# Learned estimates of DFT results for possibly hypothetical materials

ML-r2SCAN+rVV10 run on Mn5Te8 [C2/m, no. 12], (021) surface finished: surface energy = 0.48 J/m2
ML-r2SCAN+rVV10 run on Sc3Te4 [R-3m, no. 166] finished: predicted band gap = 0.00 eV
ML-r2SCAN run on Ir [Fm-3m, no. 225], isolated Ba impurity finished: heat of solution from its element = 5.51 eV
ML-r2SCAN+U run on NiV2O6 [P21/c, no. 14] finished: formation energy = -2.06 eV/atom
ML-r2SCAN+rVV10 run on BaSb2 [P21/c], neutral Ba vacancy, Ba-rich finished: formation energy = 3.85 eV
ML-r2SCAN+rVV10 with HSE06 band edges run on cubic Li2S(110)/cubic Rb2O(110) heterojunction, fit 2 finished: valence offset (film less substrate) = -0.84 eV
ML-PBEsol run on Co2HfSn [Fm-3m, no. 225] finished: resistivity at 300 K = 25.8 μΩ cm
ML-r2SCAN run on SrCaHgGe [P4/nmm, no. 129] finished: hole mass = 0.212 m_e